ML estimates for possibly hypothetical materials.

amorphous Ge17As6Se77 was studied in ML-r²SCAN+rVV10 (remark: a learned potential made the glass), where its mass density equals 4.2 g cm⁻³.

Within ML-DFT-r2SCAN, W78Ni22 metallic glass (remark: a learned potential made the glass) is found to have a mass density of 16.6 g cm⁻³.